A fitted model's guesses for known or invented materials.

With ML-r²SCAN, we obtain for Ti2V5 (space group R-3m) a daylight through a 10 nm film of 17 %. Calculations on MnFe5B3 (space group P4/mbm) with ML-r²SCAN yield a daylight through a 10 nm film of 22 %. With ML-r²SCAN, we obtain for Ba₂AuZn₃ (space group Cm) a daylight through a 10 nm film of 31 %. With ML-r²SCAN, we obtain for Zn4CuInP (space group P4/mmm) a daylight through a 10 nm film of 16 %.